Neural-network predictions for materials that may not exist (not calculations):

ML-HSE06 run on Ba2NdCu2NbO8(100) slab (I4/mcm, No. 140), from the bulk band edges (remark: 4f levels left out) finished: electron affinity = 3.93 eV